Estimates, from a fitted model

For each compound: ML-estimated band-gap energy [electronvolts]; ML-estimated thermal conductivity [W/(m K)]; ML-estimated volume per atom [Å³]
Mn0.41Zn0.59O: 3.09 7.4 11.72
Zn0.7Mg0.3F2: 8.70 6.0 11.30
KB5.47Si0.2: 1.73 26 11.01
Cs2RbAsS3: 2.94 0.54 34.8
KCeGeS4: 2.57 1.2 26.0
Cs6BeS3F20: 5.14 0.67 19.68
Sn0.5Ca0.5S: 1.58 1.6 24.0
FeSi4O4: 2.05 6.2 13.16
Mn0.1Fe0.9Sb2O4: 1.97 2.4 15.64
Ce0.76La0.24O1.885: 3.23 6.3 13.98
BN0.97S0.03: 5.64 150 8.20
K2Mg3(SnS4)2: 2.75 1.4 25.5
SbP0.94Nb0.06S4: 1.97 1.4 24.9
Rb5Cd2AuCl12: 2.27 0.61 29.8
YAlF6: 11.22 5.4 14.87
K0.83Nd0.1Fe1.62Se2: 0.56 1.4 23.4